Values estimated by a neural network.

With ML-HSE06, we obtain for amorphous Al88Ta12 oxynitride with 40% N (remark: a learned potential made the glass) an estimated band gap including tail states of 3.72 eV. Calculations on melt-quenched amorphous Si$_{21.1}$Ta$_{10.7}$La$_{3.9}$O$_{43.1}$N$_{21.2}$ with ML-HSE06 (remark: a learned potential made the glass) yield an estimated band gap including tail states of 3.58 eV. Calculations on amorphous Ti57Se43 oxynitride with 24% N with ML-HSE06 (remark: a learned potential made the glass) yield an estimated band gap including tail states of 2.85 eV. With ML-HSE06, we obtain for melt-quenched amorphous Ga$_{36.6}$Sc$_{6}$O$_{44.8}$N$_{12.6}$ (remark: a learned potential made the glass) an estimated band gap including tail states of 3.45 eV.